Surrogate-model predictions

Compound; System; Method; Remark; E(-2/-3) − E_VBM [eV]
polar orthorhombic HfO2; first-neighbour pair formed by S occupying one O site and the Ta-on-Hf substitution; estimated HSE06; shallow levels aren't counted; 5.24